Approximate values: calculated results with some random noise added.

For germanium substituted for gallium or indium at the interface between In₀.₂₅Ga₀.₇₅As and the GaAs(001) substrate (impurity sheet density 0.78×10¹⁴ cm⁻²), approximate r2SCAN meta-GGA gives the segregation energy (from the interior of In0.25Ga0.75As) as about -0.01 eV.
For the segregation energy (from the interior of GaAs) of In₀.₂₅Ga₀.₇₅As on (001) GaAs with Se substitution for As at the interface (impurity sheet density 1.56×10¹⁴ cm⁻²), approximate r2SCAN meta-GGA yields about -0.2 eV.
The short answer is that the approximate HSE06 hybrid DFT segregation energy (from the interior of Si0.75Ge0.25) for the Si₀.₇₅Ge₀.₂₅/Si(110) interface containing Na interstitials (impurity sheet density 1.19×10¹⁴ cm⁻²) (remark: the alloy is an ordered stand-in) is about -0.01 eV.
For the segregation energy (from the interior of Si) for the Si₀.₇₅Ge₀.₂₅/Si(001) interface containing F interstitials (impurity sheet density 0.84×10¹⁴ cm⁻²) (remark: the alloy is an ordered stand-in), the approximate r2SCAN meta-GGA value is -0.11 eV.
In the approximate r2SCAN meta-GGA description of S_Ge or S_Si at the Si₀.₇₅Ge₀.₂₅/Si(110) interface (impurity sheet density 1.19×10¹⁴ cm⁻²) (remark: the alloy is an ordered stand-in), the segregation energy (from the interior of Si0.75Ge0.25) is 0.0 eV.
With approximate HSE06 hybrid DFT, the segregation energy (from the interior of Ge) for Ge on (110) Si with Be substitution for either Ge or Si at the interface (impurity sheet density 1.59×10¹⁴ cm⁻²) is 0.20 eV.
The approximate r2SCAN meta-GGA data give the segregation energy (from the interior of Si) for Al_Ge or Al_Si at the Si₀.₇₅Ge₀.₂₅/Si(110) interface (impurity sheet density 0.6×10¹⁴ cm⁻²) (remark: the alloy is an ordered stand-in) as about -0.12 eV.
Here the segregation energy (from the interior of Ge) for GaAs on Ge(110) with Sn incorporated on Ge sites at the interface (impurity sheet density 1.46×10¹⁴ cm⁻²) is given by approximate r2SCAN meta-GGA as -0.09 eV.
In approximate r2SCAN meta-GGA, the segregation energy (from the interior of Si0.75Ge0.25) associated with the Si₀.₇₅Ge₀.₂₅/Si(001) interface containing Na interstitials (impurity sheet density 1.69×10¹⁴ cm⁻²) (remark: the alloy is an ordered stand-in) is 0.0 eV.
The segregation energy (from the interior of GaAs) for germanium substituted for gallium or indium at the interface between In₀.₂₅Ga₀.₇₅As and the GaAs(001) substrate (impurity sheet density 1.56×10¹⁴ cm⁻²), according to approximate r2SCAN meta-GGA, is about -0.06 eV.
At the approximate r2SCAN meta-GGA level, the segregation energy (from the interior of In0.25Ga0.75N) for zinc substituted for gallium or indium at the interface between In₀.₂₅Ga₀.₇₅N and the GaN(0001) substrate (impurity sheet density 2.85×10¹⁴ cm⁻²) is 0.06 eV.
This section concerns C in place of Ge or Si at the interface of Si0.5Ge0.5 on Si(110) (1.19×10¹⁴ per cm²) (remark: the alloy is an ordered stand-in), whose segregation energy (from the interior of Si0.5Ge0.5) in approximate r2SCAN meta-GGA is about -0.1 eV.
The approximate r2SCAN meta-GGA result for the segregation energy (from the interior of Si0.25Ge0.75) of interstitial copper at the interface of germanium grown on (001)-oriented Si₀.₂₅Ge₀.₇₅ (impurity sheet density 0.79×10¹⁴ cm⁻²) (remark: another sort of site lies lower; the alloy is an ordered stand-in) is about 0.01 eV.
The approximate r2SCAN meta-GGA prediction for the segregation energy (from the interior of Si0.5Ge0.5) of Bi_Ge or Bi_Si at the Si₀.₅Ge₀.₅/Si(111) interface (impurity sheet density 1.95×10¹⁴ cm⁻²) (remark: the alloy is an ordered stand-in) is -0.04 eV.
Approximate r2SCAN meta-GGA puts the segregation energy (from the interior of Si0.5Ge0.5) for the Si₀.₅Ge₀.₅/Si(111) interface containing Cl interstitials (impurity sheet density 1.95×10¹⁴ cm⁻²) (remark: the alloy is an ordered stand-in) at 0.0 eV.
This section concerns AlAs on (001) GaAs with Se substitution for As at the interface (impurity sheet density 1.56×10¹⁴ cm⁻²), whose segregation energy (from the interior of AlAs) in approximate HSE06 hybrid DFT is about -0.02 eV.
Here the segregation energy (from the interior of GaAs) for zinc substituted for aluminum or gallium at the interface between Al₀.₂₅Ga₀.₇₅As and the GaAs(001) substrate (impurity sheet density 0.78×10¹⁴ cm⁻²) is given by approximate r2SCAN meta-GGA as 0.07 eV.
